Estimates, from a fitted model

For each compound: ML-estimated band gap [eV]; ML-estimated characteristic Debye temperature [K]; ML-estimated thermal conductivity [W/(m K)]
SiTe1.92S0.08 = 1.6, 140, 1.8
Rb0.6K0.4F = 10.1, 260, 1.8
CaMg1.21Hg0.79N2 = 1.7, 400, 4.5
RbGa0.8Fe0.2Cl4 = 3.2, 170, 1.0
RbCdB2.75Fe0.25O6 = 3.1, 350, 2.5
Cu2MnO4Sn = 1.7, 350, 4.0
La4O6S6Sn3 (space group No. 148) = 2.5, 320, 1.8
Br0.1Ru0.9S1.9 = 1.3, 500, 11